Estimated by a model fitted to DFT

Pt₂B (0001)/ZrSi (001) junction by ML-predicted r2SCAN+rVV10 -> work of separation 3.7 J/m²
Ta₂C (101̄0)/Ru (0001) junction by ML-predicted r2SCAN+rVV10 -> work of separation 6 J/m²
PtTe₂ (0001)/V₃Sb (100) junction by ML-predicted r2SCAN+rVV10 -> work of separation 2 J/m²
Sr₂Sn (001)/MnTiO₃ (011̄2) junction by ML-predicted r2SCAN+rVV10 -> work of separation 1.2 J/m²
SrMg₂N₂ (101̄1)/LiCl (100) junction by ML-predicted r2SCAN+rVV10 -> work of separation 0.6 J/m²
LiH (100)/orthorhombic SrZrO₃ (001) junction by ML-predicted r2SCAN+rVV10 -> work of separation 0.7 J/m²
Re (0001)–MoSi₂ (101) interface by ML-predicted r2SCAN+rVV10 (remark: this method has passed no lab check, and failed one on pairs that react) -> work of separation 4.6 J/m²
Hf₃Te₂ (001)/CdP₂ (100) junction by ML-predicted r2SCAN+rVV10 (remark: this method failed a lab check: work of separation) -> work of separation 0.4 J/m²
Tm (0001)/NiSi (111) junction by ML-predicted r2SCAN+rVV10 -> work of separation 4 J/m²
Pm-3m PdCu3(100) on Pm-3m TbHg(110) by ML-predicted r2SCAN+rVV10 -> work of separation 3 J/m²
P6/mmm ScB2(11-20) on Pnma PdGe(101) by ML-predicted r2SCAN+rVV10 -> work of separation 3.1 J/m²
MgPd (100)/K₂S₃ (010) junction by ML-predicted r2SCAN+rVV10 (remark: this method failed a lab check: work of separation) -> work of separation 1.5 J/m²
HfW₂ (111)/TiAl₃ (001) junction by ML-predicted r2SCAN+rVV10 -> work of separation 5 J/m²
AlB₂ (0001)/cubic ZnS (111)B junction by ML-predicted r2SCAN+rVV10 (remark: this method failed a lab check: work of separation) -> work of separation 0.8 J/m²
ThTe (100)/NiAl (110) junction by ML-predicted r2SCAN+rVV10 -> work of separation 3.2 J/m²
Cu₃Au (100)/TmMg (100) junction by ML-predicted r2SCAN+rVV10 -> work of separation 3.3 J/m²